Surrogate-model predictions

| formula | functional | remark | W_sep [J m-2] |
|---|---|---|---|
| hexagonal Zr(101̄0)/hexagonal Ni₃N(0001) junction | ML-predicted r²SCAN+rVV10 | - | 5.67 |
| cubic MgPd(100)/wurtz-stannite Cu₂MgSiS₄(010) junction | ML-predicted r²SCAN+rVV10 | this method failed a lab check: work of separation | 1.21 |
| β-Mn-type Mo₃Al₂C(110)/cubic ZnSe(110) junction | ML-predicted r²SCAN+rVV10 | this method failed a lab check: work of separation | 1.48 |
| cubic TiIr₃(100)/hexagonal WC(112̄0) junction | ML-predicted r²SCAN+rVV10 | - | 5.15 |
| bcc Cr(100)/α2-Ti₃Al(0001) junction | ML-predicted r²SCAN+rVV10 | - | 3.21 |
| Li(110) coating on Al-ended 211 MAX-structured V₂AlC(0001) | ML-predicted r²SCAN+rVV10 | this method has passed no lab check, and failed one on pairs that react | 1.82 |
| Pnma BaCu2Se2(101) on P-3m1 Ge2Sb2Te5(0001) | ML-predicted r²SCAN+rVV10 | - | 0.41 |
| Heusler Co₂MnGe(110)/monoclinic TaSe₃(102̄) junction | ML-predicted r²SCAN+rVV10 | - | 1.33 |
| cubic CoGa(110)/spinel ZnAl₂S₄(100) junction | ML-predicted r²SCAN+rVV10 | this method failed a lab check: work of separation | 0.88 |
| Pm-3m Ti3InN(100) on P63/mmc LaSeF(10-10) | ML-predicted r²SCAN+rVV10 | this method failed a lab check: work of separation | 0.82 |
| L12 NbIr₃(110)/trigonal Si₃N₄(101̄0) junction | ML-predicted r²SCAN+rVV10 | this method failed a lab check: work of separation | 3.69 |
| Pm-3n Mo3Ge(100) on Fm-3m SrTe(100) | ML-predicted r²SCAN+rVV10 | this method failed a lab check: work of separation | 1.31 |